Estimates, from a fitted model

For each compound: ML-estimated Debye temperature Θ_D [K]; ML-estimated melting point T_m [K]; ML-estimated energy of formation [eV per atom]; ML-estimated incompressibility [GPa]; ML-estimated thermal conductivity [W/(m K)]
LuPt: 210 2400 -1.18 130 40.4
Gd5Ni2In4: 220 1300 -0.57 64 9.5
CaNiFeN2: 410 1400 -0.55 110 6.9
Se0.88Nb3O1.26N2.74: 420 2000 -1.49 190 7.3
SrGe6: 280 830 -0.22 59 6.0
NbAlAu2: 180 1500 -0.34 170 19.4
TmBPt3: 270 1900 -0.91 200 26.1
Cu4FeNiO8: 410 1200 -0.96 160 3.69
LuGe6Ta6: 380 2100 -0.47 180 9.0
C(TeO4)2: 330 860 -1.05 46 4.58
SrPNa3O5: 430 1500 -2.63 63 1.51
Mn7W3: 390 1900 0.00 210 8.1
LuPtP: 250 2000 -1.33 150 12.5
Co4.45Fe0.55Y (P6/mmm): 350 1600 -0.17 130 17.3
Ce0.01Pr0.99: 150 1200 -0.05 29 9.7
FeNbSe3: 230 1400 -0.74 49 3.41